Machine-learning estimates, not calculations

Formula  Space group  System  Theory  Remark  Result
HfZrO4  Pc  Zn on Hf's site next to interstitial H, an ordered alloy  ML-predicted DFT-HSE06  -  binding energy (positive if they attract) (Zn_Hf(-2) + H_i(-1) → Zn_Hf–H_i(-3)) 0.08 eV
hafnium(IV) oxide  No. 29  vacancy-mediated As diffusion on the O sublattice, polar orthorhombic, +1 charge state  ML-estimated DFT-r2SCAN  -  migration barrier 1.97 eV
indium monophosphide  -  In-site Al neighboring vanadium at an interstitial site  ML-DFT-HSE06  -  binding energy (positive if they attract) (Fermi level at the conduction band's bottom) 0.16 eV
scandium sesquioxide  No. 206  Cl_i diffusion, bixbyite, +3 charge state  surrogate DFT-HSE06  -  migration barrier 2.02 eV
C  Fd-3m  Bi on C's site next to interstitial H  estimated DFT-HSE06  shallow levels aren't counted  transition level above valence band (-1/-2) 5.15 eV
gallium mononitride  -  Ga-site Ta neighboring a N vacancy  ML-predicted DFT-HSE06  shallow levels aren't counted  transition level above valence band (+3/+2) 1.43 eV
bixbyite diindium trioxide  -  In-site Ga neighboring C at an interstitial site  ML-predicted DFT-HSE06  -  binding energy (positive if they attract) (Ga_In(0) + C_i(0) → Ga_In–C_i(0)) 0.7 eV
4H-carborundum  -  C-site P neighboring K at an interstitial site  estimated DFT-HSE06  -  binding energy (positive if they attract) (P_C(+1) + K_i(+1) + 2 e⁻ → P_C–K_i(0)) -0.02 eV
gallium monophosphide  -  N_i diffusion, -3 charge state  surrogate DFT-HSE06  -  migration barrier 1.62 eV
zircon-type ZrSiO4  -  Zr-site Al neighboring K at an interstitial site  ML-DFT-HSE06  -  binding energy (positive if they attract) (Al_Zr(-1) + K_i(+1) → Al_Zr–K_i(0)) 0.89 eV
antiferrodistortive strontium titanium trioxide  -  Ti-site Fe neighboring O-site N  surrogate DFT-HSE06  -  binding energy (positive if they attract) (Fe_Ti(+1) + N_O(+5) + h⁺ → Fe_Ti–N_O(+7)) 0.65 eV
ZnO  P63mc  Fe migration by the interstitial mechanism, wurtzite, charge +1  estimated DFT-r2SCAN  -  migration barrier 0.45 eV
indium gallium zinc oxide  No. 10  In-site Al neighboring In-site P, ordered alloy structure  ML-predicted DFT-HSE06  shallow levels aren't counted  transition level above valence band (+2/0) 2.83 eV
aluminum(III) oxide  No. 167  vacancy-mediated Ag diffusion on the Al sublattice, corundum, -4 charge state  ML-DFT-r2SCAN  -  migration barrier 2.41 eV
beta-Si3N4  P63/m  Ga on Si's site next to Si on N's site  ML-DFT-HSE06  -  binding energy (positive if they attract) (Ga_Si(0) + Si_N(+2) + 2 h⁺ → Ga_Si–Si_N(+4)) 4.04 eV
C-type yttrium sesquioxide  -  O-site F neighboring Y-site Ta  ML-DFT-HSE06  -  binding energy (positive if they attract) (F_O(+1) + Ta_Y(0) → F_O–Ta_Y(+1)) 0.32 eV